Output of a DFT surrogate:

ML-r2SCAN+rVV10 run on melt-quenched amorphous (Nb2O5)0.346(La2O3)0.308(Ta2O5)0.215(ZrO2)0.131 (remark: a learned potential made the glass) finished: ΔE_form = -3.29 eV atom⁻¹